Surrogate-model predictions

formula, space group, system, theory, remark, result
diamond cubic silicon, Fd-3m, defect pair of substitutional O and substitutional Se (OSi–SeSi), ML-predicted HSE06, shallow levels aren't counted, transition level above valence band (+2/+1) 0.4 eV
o-hafnium oxide, Pca2_1, defect pair of In substituting for Hf and a vacant Hf site (InHf–VHf), ML-predicted HSE06, shallow levels aren't counted, transition level above valence band (0/-1) 1.09 eV